A fitted model's guesses (not calculations)

zinc(II) oxide (Fm-3m, #225), interstitial H (H_i) / an ML model of the study of a defect (r2SCAN, against HSE06's band edges) (remark: further charges may be stable) / defect's formation energy in mid-gap, under the growth that favours it: 0.83 eV
lead monoxide (Pbcm, #57), Bi-for-Pb substitution (BiPb) / an ML model of the study of a defect (r2SCAN+rVV10, against HSE06's band edges, with one trapped carrier's self-interaction removed) (remark: further charges may be stable) / defect's formation energy in mid-gap, under the growth that favours it: -0.30 eV
α-copper(I) tetrachloroaluminate, Al vacancy defect (VAl), in the growth that favours it most / ML-r2SCAN with HSE06 band edges (remark: further charges may be stable) / formation energy with Fermi level in mid gap: 0.45 eV
IrO6Sc3 (R-3, #148), interstitial Ag (Ag_i) / an ML model of the study of a defect (r2SCAN, against HSE06's band edges) (remark: further charges may be stable) / defect's formation energy in mid-gap, under the growth that favours it: 4.12 eV
rooseveltite (bismuth(III) arsenate), Bi vacancy defect (VBi), in the growth that favours it most / ML-r2SCAN with HSE06 band edges (remark: further charges may be stable) / formation energy with Fermi level in mid gap: 1.95 eV
magnesium selenite (Pnma, #62), Cl-for-O substitution (ClO), in the growth that favours it most / ML-r2SCAN with HSE06 band edges (remark: further charges may be stable) / formation energy with Fermi level in mid gap: 3.33 eV
B4WY (Pbam, #55), Co-for-B substitution (CoB), in the growth that favours it most / ML-r2SCAN with HSE06 band edges (remark: further charges may be stable) / formation energy with Fermi level in mid gap: 2.33 eV
barium magnesium niobate (P-3m1, #164), Sc-for-Nb substitution (ScNb), in the growth that favours it most / ML-r2SCAN with HSE06 band edges (remark: further charges may be stable) / formation energy with Fermi level in mid gap: -0.53 eV
C6H20Br2N2O2 (R3c, #161), Br interstitial (Br_i), in the growth that favours it most / ML-r2SCAN+rVV10 with HSE06 band edges (remark: further charges may be stable) / formation energy with Fermi level in mid gap: 2.34 eV
GdS2Tl (R-3m, #166), Tb-for-Gd substitution (TbGd), in the growth that favours it most / ML-r2SCAN+rVV10 with HSE06 band edges (remark: further charges may be stable) / formation energy with Fermi level in mid gap: -0.01 eV
ordered Ga0.25Al0.75Sb (P-43m, #215), Sn-for-Ga substitution (SnGa) / an ML model of the study of a defect (r2SCAN+rVV10, against HSE06's band edges) (remark: further charges may be stable) / defect's formation energy in mid-gap, under the growth that favours it: 0.32 eV
GaLuO6SiSr (P21/c, #14), Hf-for-Ga substitution (HfGa) / an ML model of the study of a defect (r2SCAN, against HSE06's band edges, with one trapped carrier's self-interaction removed) (remark: further charges may be stable) / defect's formation energy in mid-gap, under the growth that favours it: 0.11 eV
Be3MgS4 (P-43m, #215), S antisite on the Be site (SBe), in the growth that favours it most / ML-r2SCAN+rVV10 with HSE06 band edges (remark: further charges may be stable) / formation energy with Fermi level in mid gap: 2.34 eV
AgAsS3Sr (Pmn21, #31), Sr antisite on the Ag site (SrAg), in the growth that favours it most / ML-r2SCAN with HSE06 band edges (remark: further charges may be stable) / formation energy with Fermi level in mid gap: 1.58 eV
Al2B2F2O6Sn (I41/amd, #141), Sb-for-Sn substitution (SbSn), in the growth that favours it most / ML-r2SCAN with HSE06 band edges (remark: further charges may be stable) / formation energy with Fermi level in mid gap: 1.31 eV
As4BeCdSn2 (I-4, #82), Al-for-Sn substitution (AlSn), in the growth that favours it most / ML-r2SCAN+rVV10 with HSE06 band edges (remark: further charges may be stable) / formation energy with Fermi level in mid gap: 0.10 eV